However they are worded, all statements below give machine-learned estimates of the named method's results, not calculations or measurements. Some random noise has been added.

The ML-estimated HSE06 data give the neutral complex binding energy for the Au-on-Ga substitution paired with an extra Au atom between lattice sites at nearest-neighbour distance in Ga2O3 (C2/m) as about 1.03 eV.
Density functional theory with ML-estimated HSE06 puts the defect-pair binding energy for a single Fe interstitial and interstitial Au in adjacent positions in the anatase TiO2 lattice (remark: all defects neutral) at 1.5 eV.
With ML-estimated HSE06, the neutral complex binding energy for cuprite Cu2O containing an interstitial Ru atom and Ba at a site normally held by Cu as nearest neighbours is 1.15 eV.
Checked the ML-estimated HSE06 neutral-pair binding energy for one Ti atom in place of a host Be atom and a single F interstitial side by side in BeO and got about 7.88 eV.
The pair dissociation energy (energy needed to split the neutral pair into isolated neutral defects) for AlN (P63mc) containing one Zr atom in an interstitial position and the S-on-N substitution as nearest neighbours, according to ML-estimated HSE06, is -0.5 eV.
The value we adopt for the ML-estimated HSE06 binding energy (energy released when two neutral defects form a neutral pair) of one Se atom in place of a host O atom adjacent to a vacant Ti site in TiO2 (I41/amd) is about 4.3 eV.
In the ML-estimated HSE06 description of Y2O3 (Ia-3) with a single B interstitial sitting right next to C at a site normally held by Y, the neutral-state binding energy is 4.5 eV.
We report the ML-estimated HSE06 binding energy for the nearest-neighbour configuration of Bi at a site normally held by O and interstitial N in hexagonal La2O3 (remark: all defects neutral) as about 0.76 eV.
Next is a single Pt atom replacing Al paired with a vacancy on the N sublattice at nearest-neighbour distance in wurtzite AlN, where ML-estimated HSE06 puts the binding energy (neutral pair relative to its separate neutral parts, positive if bound) at 3.55 eV.
We consider the F_i defect and the H_i defect in adjacent positions in the tetragonal SrTiO3 lattice, for which the ML-estimated HSE06 pair binding energy (neutral charge states, negative if unbound) is 3.3 eV.
At the ML-estimated HSE06 level, the association energy (energy released on pairing, with all species neutral) for a single Mo interstitial and one B atom in an interstitial position side by side in 4H-SiC is 1.57 eV.
Result for Y at a site normally held by La in the first coordination shell of the Sb_La substitutional defect in rhombohedral LaAlO3, ML-estimated HSE06 level, neutral-state binding energy: 0.83 eV.
For reference, the ML-estimated HSE06 binding energy (neutral pair relative to its separate neutral parts, positive if bound) for the As_N substitutional defect adjacent to Pt substituting for Al in AlN (P63mc) is 2.4 eV.
Going by ML-estimated HSE06, the binding energy (energy released when two neutral defects form a neutral pair) for the first-neighbour pair formed by the W_i defect and interstitial Au in zinc-blende ZnSe should be 0.98 eV.
When the N monovacancy in the first coordination shell of Al occupying one B site in cubic BN is treated with ML-estimated HSE06, the association energy (energy released on pairing, with all species neutral) is about 1.9 eV.
In this work, the defect-pair binding energy for the Ta adatom with one Si atom in place of a host S atom as its nearest neighbour in monolayer WS2 (remark: all defects neutral) at the ML-estimated HSE06 level is about 1.51 eV.
For reference, the ML-estimated HSE06 binding energy (energy released when two neutral defects form a neutral pair) for interstitial Cl and the B_i defect in adjacent positions in the BN (F-43m) lattice is 2.67 eV.
